Surrogate-model predictions

We ran surrogate HSE06 on one Cl atom in an interstitial position next to Ge at a site normally held by Al in α-Al2O3 (remark: shallow levels aren't counted) and found that its ε(+1/0) referenced to the valence band edge is 3.84 eV.

We ran ML-estimated HSE06 on Nb occupying one Hf site with a single Ag atom replacing Hf as its nearest neighbour in m-HfO2 (remark: shallow levels aren't counted) and found that its transition level for -2/-3 relative to the VBM is 4.5 eV.

When P occupying one Si site and a single Co interstitial side by side in c-Si is calculated with ML-estimated HSE06 (remark: shallow levels aren't counted), the energy of the +1/0 transition above the valence band top is 0.85 eV.

When the nearest-neighbour pair of C at an interstitial site and an interstitial O atom in β-Ga2O3 is calculated with surrogate HSE06 (remark: shallow levels aren't counted), the +2/0 ionization level above the VBM is 2.09 eV.